README: all listed values are machine-learned estimates of what the stated method would give and should not be cited as calculations or measurements. Some random noise has been added.

The neutral complex binding energy obtained with ML-predicted HSE06 for interstitial Ni immediately neighbouring substitutional S on the O site in Si2N2O (Cmc21) is 0.5 eV.
If ML-predicted HSE06 is used for the first-neighbour pair formed by an extra Cr atom between lattice sites and B on the Ge sublattice in quartz-type GeO2 (remark: all defects neutral), the resulting pair binding energy is 5.5 eV.
As for the first-neighbour pair formed by an empty O lattice site and Co substituting for Ge in quartz-type GeO2, the neutral-state binding energy with ML-predicted HSE06 comes out at 2.80 eV.
Based on ML-predicted HSE06, the binding energy (neutral pair relative to its separate neutral parts, positive if bound) for the P_S substitutional defect adjacent to a vacant Zn site in zinc-blende ZnS is estimated at 0.4 eV.
Evaluating the defect-pair binding energy (all species neutral, positive for attraction) for the Na_Si substitutional defect as a nearest neighbour of the Pd-on-Si substitution in SiO2 with ML-predicted HSE06 gives 4.0 eV.
Property: binding energy (neutral pair relative to its separate neutral parts, positive if bound); system: S substituting for Sb and an interstitial Sc atom side by side in GaSb (F-43m); ML-predicted HSE06 value: about 0.7 eV.
Checked the ML-predicted HSE06 neutral-pair binding energy (positive when the pair is more stable than its separate neutral parts) for the first-neighbour pair formed by an extra W atom between lattice sites and Te occupying one O site in α-Al2O3 and got 0.6 eV.
